Estimated by a model fitted to DFT

estimated DFT-HSE06 predicts that a defect pair of copper in an interstitial position and iron in an interstitial position (Cu<sub>i</sub>–Fe<sub>i</sub>) in alpha-quartz silicon(IV) oxide (space group P3<sub>2</sub>21) (remark: shallow levels aren't counted) has an E(0/-) - E<sub>VBM</sub> of 5.74 eV.
ML-estimated DFT-HSE06 gives a defect pair of nitrogen incorporated on the oxygen sublattice and beryllium in an interstitial position (N<sub>O</sub>–Be<sub>i</sub>) in θ-aluminum(III) oxide (remark: shallow levels aren't counted) an E(+/-) - E<sub>VBM</sub> of 5.95 eV.
surrogate DFT-HSE06 gives a defect pair of iodine incorporated on the carbon sublattice and potassium in an interstitial position (I<sub>C</sub>–K<sub>i</sub>) in 4H-carborundum (space group P6<sub>3</sub>mc) (remark: shallow levels aren't counted) an E(+/0) - E<sub>VBM</sub> of 2.32 eV.
ML-predicted DFT-HSE06 predicts that a defect pair of iodine incorporated on the oxygen sublattice and beryllium in an interstitial position (I<sub>O</sub>–Be<sub>i</sub>) in polar orthorhombic hafnium(IV) oxide (space group Pca2<sub>1</sub>) (remark: shallow levels aren't counted) has an E(3+/+) - E<sub>VBM</sub> of 4.04 eV.